Estimated by a model fitted to DFT

crystal; method; remark; W_sep [J m⁻²]
film of CaMg2As2 (10-11) [P-3m1] on Cu2CdSiSe4 (010) [Pmn21]; ML-r²SCAN+rVV10; -; 0.51
film of PdAs2 (100) [Pa-3] on TiO2 (100) [P42/mnm]; ML-r²SCAN+rVV10; this method failed a lab check: work of separation; 0.44
film of Ti8C5 (0001) [R-3m] on Nb2C (011) [Pnma]; ML-r²SCAN+rVV10; -; 4.25
film of NbSe3 (10-1) [P21/m] on Nb3Pt (110) [Pm-3n]; ML-r²SCAN+rVV10; -; 2.55
film of Sc5Ge3 (10-10) [P63/mcm] on LaInO3 (100) [Pnma]; ML-r²SCAN+rVV10; this method failed a lab check: work of separation; 3.31
film of Sr3Ti2O7 (001) [I4/mmm] on LaCuOS (102) [P4/nmm]; ML-r²SCAN+rVV10; -; 1.04
I4/mcm Ta2Ni(110) on R-3m RbPrSe2(10-11); ML-r²SCAN+rVV10; this method failed a lab check: work of separation; 1.45
film of Sc2C (0001) [P-3m1] on Dy (10-10) [P63/mmc]; ML-r²SCAN+rVV10; -; 1.97
Pm-3m VIr3(111) on Fd-3m Ti2C(111); ML-r²SCAN+rVV10; -; 5.88
Pm-3m CoAl(110) on I4/mmm Pt2Si(101); ML-r²SCAN+rVV10; -; 3.11
film of NbP (001) [I41md] on Si (100) [Fd-3m]; ML-r²SCAN+rVV10; this method failed a lab check: work of separation; 3.01
film of TaNi2 (110) [I4/mmm] on IrO2 (110) [P42/mnm]; ML-r²SCAN+rVV10; -; 3.92
film of TiC (100) [Fm-3m] on C (111) [Fd-3m]; ML-r²SCAN+rVV10; this method failed a lab check: work of separation; 4.03
film of Y4C5 (010) [Pbam] on Ti5Si3 (0001) [P63/mcm]; ML-r²SCAN+rVV10; -; 3.9
film of Ag (001) on LaAlO3 (10−10) (rhombohedral perovskite structure); ML-r²SCAN+rVV10; this method failed a lab check: a work of adhesion's change between two substrates; 0.75
Pnma YScO3(001) on R-3m NaLuS2(10-14); ML-r²SCAN+rVV10; -; 1.07
film of V3Ge (110) [Pm-3n] on Co2MnGe (100) [Fm-3m]; ML-r²SCAN+rVV10; -; 5.52
film of CuZn (110) on Al-terminated LiAlO2 (101) (γ-LiAlO2 structure); ML-r²SCAN+rVV10; this method failed a lab check: a work of adhesion's change between two substrates; 1.26
film of Li (100) [Im-3m] on ZrOS (100) [P213]; ML-r²SCAN+rVV10; this method failed a lab check: work of separation; 2.06
film of V3B2 (110) [P4/mbm] on TiPtGe (110) [F-43m]; ML-r²SCAN+rVV10; this method failed a lab check: work of separation; 4.8
film of Sm (0001) [P63/mmc] on Al5C3N (0001) [P63/mmc]; ML-r²SCAN+rVV10; this method failed a lab check: work of separation; 1.66
Fm-3m BaSe(100) on Ia-3 Lu2O3(100); ML-r²SCAN+rVV10; -; 1.09
Fd-3m ScNi2(111) on R-3m CuGaO2(01-12); ML-r²SCAN+rVV10; this method failed a lab check: work of separation; 2.31
Pbcn Mo2C(101) on P63mc BeO(10-10); ML-r²SCAN+rVV10; this method failed a lab check: work of separation; 1.12